Machine-learning estimates, not calculations

ML-r2SCAN+rVV10 predicts that cubic BeTe(110) with a cubic Li(110) overlayer (remark: this method failed a lab check: work of separation) has a work of separation of 0.88 J/m².
ML-r2SCAN+rVV10 predicts that tetragonal AcOBr(001) with a tetragonal Ba₂ZrS₄(001) overlayer has a work of separation of 0.22 J/m².
ML-r2SCAN+rVV10 predicts that hexagonal ThNi₂(101̄1) with a tetragonal MnPt(001) overlayer has a work of separation of 3.54 J/m².
ML-r2SCAN+rVV10 gives rhombohedral LaCuO₃(011̄2) with a hexagonal Tl(101̄0) overlayer a work of separation of 2.35 J/m².
ML-r2SCAN+rVV10 gives tetragonal Ag₂ZnSnS₄(001) with a cubic Pt(100) overlayer (remark: this method failed a lab check: work of separation) a work of separation of 1.61 J/m².
ML-r2SCAN+rVV10 gives orthorhombic LaScO₃(100) with a cubic Li₂Se(110) overlayer a work of separation of 1.32 J/m².
ML-r2SCAN+rVV10 predicts that R-3m Bi4Se3(0001) on Pm-3m Ba3SnO(111) has a work of separation of 1.31 J/m².
ML-r2SCAN+rVV10 predicts that tetragonal Cr₅B₃(101) with a cubic PrHg(110) overlayer has a work of separation of 3.2 J/m².
ML-r2SCAN+rVV10 predicts that cubic Ir(111) with a hexagonal Ti₃Se₄(101̄0) overlayer has a work of separation of 2.48 J/m².
ML-r2SCAN+rVV10 predicts that trigonal IrGe₄(0001) with an orthorhombic Pd₇Se₄(110) overlayer has a work of separation of 2.36 J/m².
ML-r2SCAN+rVV10 gives the interface between Rh(001) and ZrO₂(1̄11) (baddeleyite type) (remark: this method failed a lab check: a work of adhesion's change between two substrates) a work of separation of 1.64 J/m².
ML-r2SCAN+rVV10 gives tetragonal Pd₄S(001) with a monoclinic Ta₆S(101̄) overlayer a work of separation of 4.41 J/m².
ML-r2SCAN+rVV10 predicts that cubic ZnS(110) with a tetragonal Ga₂AsP(001) [zincblende (100)] overlayer has a work of separation of 0.65 J/m².
ML-r2SCAN+rVV10 predicts that orthorhombic Sr₂Ge(010) with a cubic Rh(100) overlayer (remark: this method failed a lab check: work of separation) has a work of separation of 3.05 J/m².
ML-r2SCAN+rVV10 predicts that cubic SrS(100) with a cubic YbIn(100) overlayer (remark: this method failed a lab check: work of separation) has a work of separation of 0.7 J/m².
ML-r2SCAN+rVV10 predicts that cubic Cs₂PtCl₆(100) with a cubic Cu(100) overlayer (remark: this method failed a lab check: work of separation) has a work of separation of 0.28 J/m².
ML-r2SCAN+rVV10 predicts that cubic KF(100) with a W(100) [Pm3̄n] overlayer (remark: this method failed a lab check: work of separation) has a work of separation of 0.78 J/m².
ML-r2SCAN+rVV10 predicts that hexagonal MoSe₂(0001) with a cubic NiSi₂(111) overlayer (remark: this method failed a lab check: work of separation) has a work of separation of 0.38 J/m².
ML-r2SCAN+rVV10 gives cubic Nb₃Au(110) with a cubic VIr₃(110) overlayer a work of separation of 6.38 J/m².
ML-r2SCAN+rVV10 predicts that orthorhombic SrSnO₃(001) with a cubic NaBr(110) overlayer has a work of separation of 0.95 J/m².
ML-r2SCAN+rVV10 predicts that tetragonal In(001) with an orthorhombic Hf₃AlN(001) overlayer has a work of separation of 2.17 J/m².
ML-r2SCAN+rVV10 gives Pnma Ru2Si(010) on Pnma ThS2(100) (remark: this method failed a lab check: work of separation) a work of separation of 1.66 J/m².
ML-r2SCAN+rVV10 gives tetragonal IrO₂(100) with a tetragonal TaO₂(101) overlayer a work of separation of 3.45 J/m².
ML-r2SCAN+rVV10 gives P6/mmm ScB2(10-11) on P63mc Ru7B3(10-10) a work of separation of 4.32 J/m².